Estimates for ideal, clean interfaces

At the surrogate r2SCAN+rVV10 level, a P4/mmm NbIr (101)/P3₁21 GeO₂ (101̄0) junction (remark: this method failed a lab check: work of separation) shows a work of separation of 3.83 J/m².

According to surrogate r2SCAN+rVV10, CuZn(110) on SrF2(110) (fluorite structure) (remark: this method failed a lab check: a work of adhesion's change between two substrates) has a work of separation of 0.4 J/m².

According to surrogate r2SCAN+rVV10, a P6₃/mmc C (0001)/Fm3̄m Ni (100) junction has a work of separation of 0.88 J/m².

According to surrogate r2SCAN+rVV10, Im-3m Nb(110) on Fddd RuAl2(111) (remark: this method failed a lab check: work of separation) has a work of separation of 3.14 J/m².

At the surrogate r2SCAN+rVV10 level, a Pnma CaSnO₃ (001)/P6₃mc GaN (112̄0) junction shows a work of separation of 1.64 J/m².

According to surrogate r2SCAN+rVV10, a Pm3̄m TmMg (110)/Im3̄m Li (110) junction has a work of separation of 1.47 J/m².

At the surrogate r2SCAN+rVV10 level, a Cmc2₁ Cs₂S₃ (010)/Cmcm AgCuS (010) junction shows a work of separation of 0.34 J/m².

According to surrogate r2SCAN+rVV10, a P4/mbm YB₄ (110)/P6₃/mmc Hf (101̄0) junction has a work of separation of 4.28 J/m².

According to surrogate r2SCAN+rVV10, a Fm3̄m CaTe (100)/P4₂/mnm MgSb₂O₆ (100) junction has a work of separation of 1.12 J/m².

At the surrogate r2SCAN+rVV10 level, a P6/mmm TaB₂ (0001)/Pnma HfSi (110) junction shows a work of separation of 4.01 J/m².

At the surrogate r2SCAN+rVV10 level, a P6₃/mmc Zr (101̄0)/R3̄m RbNdO₂ (101̄4) junction (remark: this method failed a lab check: work of separation) shows a work of separation of 1.28 J/m².

According to surrogate r2SCAN+rVV10, Cmcm Gd3NbO7(010) on I4/mmm Ba4As2O(001) has a work of separation of 0.78 J/m².

At the surrogate r2SCAN+rVV10 level, Pm-3m FeNi3(100) on P-3m1 BaMg2Bi2(0001) (remark: this method failed a lab check: work of separation) shows a work of separation of 1.84 J/m².

At the surrogate r2SCAN+rVV10 level, a R32 Ni₃Se₂ (101̄1)/Pm3̄m CsBr (110) junction (remark: this method failed a lab check: work of separation) shows a work of separation of 0.35 J/m².

At the surrogate r2SCAN+rVV10 level, a P4₁2₁2 Ti₅Si₄ (101)/C2/m NbAs₂ (201̄) junction shows a work of separation of 2.78 J/m².

At the surrogate r2SCAN+rVV10 level, a P6₃/mmc Hf (101̄0)/R3̄m AgInO₂ (011̄2) junction (remark: this method failed a lab check: work of separation) shows a work of separation of 3.4 J/m².